Estimated by a model fitted to DFT

[ML-predicted r2SCAN+rVV10] Nb2C (100)/B (01-12) (remark: this method failed a lab check: work of separation): work of separation = 4.16 J/m²
[ML-predicted r2SCAN+rVV10] Fe (111)/PtSn2 (111): work of separation = 2.41 J/m²
[ML-predicted r2SCAN+rVV10] CaAg (001)/V3Ge (110): work of separation = 2.32 J/m²
[ML-predicted r2SCAN+rVV10] Na (111)/MgAl2Se4 (0001) (remark: this method failed a lab check: work of separation): work of separation = 0.31 J/m²
[ML-predicted r2SCAN+rVV10] P63/mmc Pm(0001) on Pm-3n Nb3Sn(111): work of separation = 2.85 J/m²
[ML-predicted r2SCAN+rVV10] FeRh (110)/cubic CdS (110) (remark: this method failed a lab check: work of separation): work of separation = 1.57 J/m²
[ML-predicted r2SCAN+rVV10] V3S (100)/Ag2O (100) (remark: this method failed a lab check: work of separation): work of separation = 4.43 J/m²
[ML-predicted r2SCAN+rVV10] Rb2S (111)/Te2O5 (100): work of separation = 0.66 J/m²
[ML-predicted r2SCAN+rVV10] MoSi2 (001)/ZnSb (001) (remark: this method failed a lab check: work of separation): work of separation = 1.3 J/m²
[ML-predicted r2SCAN+rVV10] monoclinic MoO2 (100)/Cr2AlC (0001): work of separation = 2.98 J/m²
[ML-predicted r2SCAN+rVV10] YB12 (111)/YIr2 (111): work of separation = 5.78 J/m²
[ML-predicted r2SCAN+rVV10] Ti5Si3 (10-10)/NaN3 (01-12) (remark: this method failed a lab check: work of separation): work of separation = 1.33 J/m²
[ML-predicted r2SCAN+rVV10] Rh (001)/CuAl2-structured Ta2B (101) (remark: this method has passed no lab check, and failed one on pairs that react): work of separation = 5.7 J/m²
[ML-predicted r2SCAN+rVV10] KInTe2 (110)/KN3 (112): work of separation = 0.34 J/m²
[ML-predicted r2SCAN+rVV10] Pt (111)/Ba4Sb2O (001) (remark: this method failed a lab check: work of separation): work of separation = 1.78 J/m²
[ML-predicted r2SCAN+rVV10] PaAs2 (001)/YGe3 (010): work of separation = 1.85 J/m²
[ML-predicted r2SCAN+rVV10] K3As (0001)/TeO2 (101): work of separation = 0.78 J/m²
[ML-predicted r2SCAN+rVV10] β-Co (100)/MgB2 (10-10): work of separation = 5.4 J/m²
[ML-predicted r2SCAN+rVV10] Rh (001)/MnP-structured PtSi (011) (remark: this method has passed no lab check, and failed one on pairs that react): work of separation = 4.25 J/m²
[ML-predicted r2SCAN+rVV10] InF3 (01-12)/Bi2GeTe4 (0001): work of separation = 0.28 J/m²
[ML-predicted r2SCAN+rVV10] t-ZrO2 (101)/CaSO4 (001): work of separation = 0.83 J/m²
[ML-predicted r2SCAN+rVV10] Zr2InN (0001)/MnPd (001): work of separation = 3.57 J/m²
[ML-predicted r2SCAN+rVV10] Na (110)/Y-terminated aluminium diboride-structured YB2 (11−21) (remark: this method has passed no lab check, and failed one on pairs that react): work of separation = 0.79 J/m²
[ML-predicted r2SCAN+rVV10] NbC (100)/SrSn (001): work of separation = 1.05 J/m²